Estimates, from a fitted model

Columns: ML-estimated fundamental gap [electronvolts]; ML-estimated bulk modulus B [GPa]; ML-estimated characteristic Debye temperature [K]; ML-estimated zero-frequency dielectric constant
OK6NSnI3 is 2.3, 17.2, 160, 8.4
Pb2HgSnTl2O8 is 2.1, 98, 220, 28.4
BiOBr0.09I0.91 [#129] is 1.7, 36.6, 150, 38.1
La2CuBaO5 is 2.2, 110, 360, 23.3
Pd(ClO3)2 is 2.4, 15.4, 200, 4.54
Ga3Rb3Ge7O20 is 4.9, 74, 400, 7.8
Sn0.5Al0.5Te is 1.1, 33.2, 190, 22.4
ErV2FeO8 is 2.0, 108, 430, 14.2
La4.7Gd0.3Cu6.33S7O4 is 2.2, 85, 310, 19.7
Na3GeO3 is 4.2, 53, 420, 7.5
C4H3.76O0.24BF2 is 3.9, 9.2, 260, 3.09
Al0.71In0.29As0.75Sb0.25 is 1.6, 66, 310, 12.2
EuKCl3 is 3.1, 23.8, 200, 6.4
MnEu2Ge2Se6O [#113] is 2.0, 42.5, 200, 11.1
Pr3Si2Se8F is 2.2, 53, 230, 15.6
CoVNaO4 is 2.0, 79, 450, 9.4
C7H6O2N5 is 3.4, 11.2, 280, 3.70
Nd4SbGaSe9 is 1.5, 55, 230, 20.5
AgLa3GeS7 is 2.6, 64, 280, 14.8
Ni2TiO4 is 2.8, 184, 580, 11.2
Cu2ZnSn0.83Ge0.17S4 is 1.6, 73, 310, 10.6
Rb3.08Cs0.92SnBr6 is 3.4, 10.9, 120, 8.0
Ru2FeCl2O11 is 1.7, 37.6, 300, 9.3
Rb6Cl4O [#167] is 3.6, 17.8, 170, 6.5